Calculated results with some random noise added

[approximate r2SCAN] HfZrO4 (space group Pc), He(i) with charge 0, ordered ferroelectric: migration barrier (within the (0 1 0) plane) = 1.36 eV
[approximate r2SCAN] BeO, Zn_Be–V_Be complex carrying total charge -2, wurtzite: long-range migration barrier (within the (0 0 1) plane) = 1.76 eV
[approximate HSE06] wurtzite ZnO, diffusing As interstitials [+3] (remark: In r2SCAN a form with the displaced host atom further from the guest, or the host further rearranged, lies up to 0.4 eV below the lowest compact form): activation energy for migration (within the (0 0 1) plane) = 1.26 eV
[approximate r2SCAN] polar orthorhombic HfO2, interstitial Ag, q = +1: activation energy for migration (along [0 0 1]) = 1.05 eV
[approximate r2SCAN] ZrO2, O-site F with an adjacent O vacancy [+3], tetragonal (remark: The guest and the vacancy have formal charges of one sign, so they may repel, and be kept together only by the definition): energy barrier for diffusion (excluding formation) (within the (0 0 1) plane) = 1.43 eV
[approximate r2SCAN] fluorite CaF2, +1 state of the Cl_F–V_F complex: activation energy for migration (in all three dimensions) = 0.25 eV
[approximate HSE06] Al2O3, substitutional Fe on the Al sublattice diffusing with a Al vacancy in charge state -3, corundum, unpaired electrons: 5 (remark: 1 of the search's elastic bands or relaxations gave no result, which could hide a lower path): migration barrier (in all three dimensions) = 2.31 eV
[approximate r2SCAN] TiO2 (space group P42/mnm), interstitial Mn diffusion, rutile, charge +3, unpaired electrons: 4: migration barrier (along [0 0 1]) = 0.44 eV